Properties predicted by machine learning for possibly hypothetical materials:

We ran ML-DFT-r2SCAN on the (10-11) surface of Sr2BiSbO6 in R-3 (from the bulk band edges) and found that its ionisation energy is 3.61 eV. We ran ML-DFT-r2SCAN on Nd₂AmGdO₆ in C2/m and found that its electron band mass is 11.3 m_0. When Sr3Mo10O30 in C2/m is calculated with ML-r2SCAN+U, the predicted E_g is 0.75 eV. When the (011) surface of SrSnSe2 in Cm (from the bulk band edges) is calculated with ML-r2SCAN+rVV10, the ionisation energy is 4.16 eV. We ran ML-DFT-r2SCAN on CuBi₂ in P31m and found that its ρ(300 K) is 32.1 micro-ohm cm. When a neutral W vacancy in WPd₄ in I4/m (W-rich) is calculated with ML-DFT-r2SCAN, the E_f is 1.39 eV. We ran ML-r2SCAN with HSE06 band edges on Ba vacancy in Ba2HgF6 in Cmce (remark: further charges may be stable) and found that its (+/0) defect level above the top of the valence band is 0.79 eV. We ran ML-r2SCAN+rVV10 on Sc(0001) on AlN(10−10) (wurtzite structure) (remark: this method failed a lab check) and found that its work of separation is 2.82 J/m2. When the Mg(OH)₂ bilayer is calculated with ML-r2SCAN+rVV10 (remark: this method failed a lab check), the work of separation is 0.553 J/m2. We ran ML-r2SCAN+rVV10 on amorphous Nb67Ga22La11 oxide (remark: a learned potential made the glass) and found that its modulus of elasticity is 73 GPa. When a dilute Cu solute in Co in P63/mmc is calculated with ML-r2SCAN+rVV10, the heat of solution ΔH_sol from the pure element is 0.46 eV. When an Ag atom occupying a Ga lattice site in GaN in P6₃mc is calculated with ML-r2SCAN with HSE06 band edges (remark: further charges may be stable), the (0/-) defect level above the top of the valence band is 1.59 eV. We ran ML-DFT-r2SCAN on Y₂Al₃Ge in Pmm2 and found that its enthalpy of formation is -0.60 eV/atom. We ran ML-r2SCAN+rVV10 on 1L ZrNCl contacted by TaS₂ and found that its rigid work of separation is 0.24 J/m2. When the (10-14) facet of Fe₇Au₆ in R-3m is calculated with ML-DFT-r2SCAN, the vacuum work function is 4.49 eV. When In₇Ga₅ in Pmm2 is calculated with ML-PBEsol+SOC, the ρ(300 K) is 18.8 micro-ohm cm. We ran ML-r2SCAN+D3 on amorphous As8Se92 (remark: a learned potential made the glass) and found that its formation energy is 0.07 eV/atom. When the interface of β-AlInₓGa₁₋ₓO₃ (x = 0.25) with β-(InₓGa₁₋ₓ)₂O₃ (x = 0.125), coherently strained to (010)-oriented β-Al₀.₂₅In₀.₂₅Ga₁.₅O₃ is calculated with an ML model of a dielectric-dependent hybrid+SOC (remark: this method failed a lab check), the conduction band discontinuity ΔE_c (positive if higher in β-In₀.₂₅Ga₁.₇₅O₃) is -0.82 eV. When NaH2TeI in Pmma is calculated with ML-r2SCAN+rVV10, the enthalpy of formation is -0.47 eV/atom. When Mg2TiO4 in C2 is calculated with ML-DFT-r2SCAN, the electronic contribution to the dielectric constant from r2SCAN is 3.82. When the (10-10) facet of ScTi₁₀N₃ in P-6 is calculated with an ML model of the study of adsorption in HSE06 (starting from r2SCAN's structures), the energy of nitrogen adsorption with the Heyd–Scuseria–Ernzerhof (HSE06) functional is -3.24 eV. When the (0001) facet of Mn₃WO₆ in R3 (from the bulk band edges) is calculated with ML-r2SCAN+U, the ionisation energy is 4.57 eV. We ran ML-r2SCAN+rVV10 with HSE06 band edges on an orthorhombic SrZnO₂ (100)/monoclinic TiS₃ (001) stack and found that its valence band discontinuity ΔE_v (positive if higher in SrZnO₂) is 0.28 eV. When Sc₃B₄ in Immm is calculated with ML-r2SCAN+rVV10, the predicted E_g is 0.00 eV. We ran ML-DFT-r2SCAN on a neutral Cd vacancy in CdGeAs₂ in I-42d (Cd-rich) and found that its E_f is 1.95 eV. When Ag₂CrO₄ in Pnnm is calculated with ML-DFT-r2SCAN, the hole mass is 2.44 m_0. We ran ML-r2SCAN+rVV10 on Ca₂In₂As₄Se₆O₅ in C2/m and found that its isotopically pure average lattice thermal conductivity at room temperature (r2SCAN, BTE) is 1.52 W/(m·K). We ran ML-r2SCAN+rVV10 on P63/mmc MnSb(10-10) on C2/m AlNbO4(110) (remark: this method failed a lab check) and found that its work of separation is 0.42 J/m2. We ran ML-r2SCAN with HSE06 band edges on a Ce vacancy in CeTiO₄ in P2/c (remark: further charges may be stable) and found that its (+/0) defect level above the top of the valence band is 1.21 eV. When Cu₂HgI₃Br in Cm is calculated with ML-r2SCAN+rVV10, the hole mass is 1.13 m_0. When Co(0001) on Si3N4(10−10) (α-silicon nitride structure) is calculated with ML-r2SCAN+rVV10 (remark: this method failed a lab check), the work of separation is 2.51 J/m2. When the interface of InₓGa₁₋ₓSb (x = 0.1875) with In₀.₉₃₇₅Ga₀.₀₆₂₅As₀.₄₃₇₅P₀.₅₆₂₅, coherently strained to (001)-oriented InP is calculated with ML-HSE06+SOC (remark: this method failed a lab check), the conduction band discontinuity ΔE_c (positive if higher in In₀.₉₃₇₅Ga₀.₀₆₂₅As₀.₄₃₇₅P₀.₅₆₂₅) is -0.62 eV.